Estimates, from a fitted model

# ML-estimated melting point [K]; ML-estimated Debye temperature [K]; ML-estimated thermal conductivity κ [W/m·K]; ML-estimated volume per atom [Å³]; ML-estimated shear modulus [GPa]
Ce2Pd3Sn5: 1400 222 8.5 22.6 34.5
Gd2.9Nd0.1Fe5O12: 1900 491 4.20 12.12 70
ZrCu2: 1300 307 21.8 15.29 43.6
Al18Cd3Cr2: 1000 389 17.3 16.83 43.9
Na3GdI6 [#225]: 820 131 0.65 39.1 6.7
Nd2Tl2Ag4WSe8: 1100 163 0.349 25.3 17.7
K2NiC5O12: 860 361 2.42 13.05 18.1
KSbO2 [#225]: 950 242 1.97 19.14 15.8
Ag5Te3: 1100 153 0.61 23.8 14.8
CoBiRh2: 1300 243 24.2 15.29 53
YSb2O4: 1300 292 2.57 16.65 27.1
Ba(BH4)2: 720 297 3.10 10.97 10.8
Ni0.92Mo0.08: 1600 444 29.0 11.20 85
Y2Te2O7: 1500 353 2.21 14.62 41.1
Ta4Ni7SeS16: 1300 281 2.66 18.08 29.8
CeSi3: 1700 413 18.0 18.33 61
Li2RbAs: 1000 257 2.43 24.6 13.8
CdBrI: 770 132 0.82 32.5 9.0
Al4SiNi2S10: 1400 368 2.30 18.42 32.9
ZrH4: 1100 572 14.0 7.82 51
NiIr2: 2000 401 72 13.21 156
K2CdCl4: 820 197 1.17 28.9 8.9
BaSb13: 800 182 2.27 32.0 19.2
Co0.75Ru0.25Tl1.95: 810 160 10.4 20.6 25.2
Sn3I2Br2Cl2: 530 133 0.56 31.9 9.1
Cs2CaI4: 900 107 0.65 49.5 5.5
WO5: 510 211 2.89 14.92 15.8
OFN: 170 181 1.91 14.51 4.94
Ca4AlCl2F9: 1300 418 1.88 14.65 32.2
KEr2SbS7: 1200 231 0.95 24.4 19.5
YbCo: 1200 200 16.1 18.90 28.0
Ir2Os11: 3000 459 80 13.97 266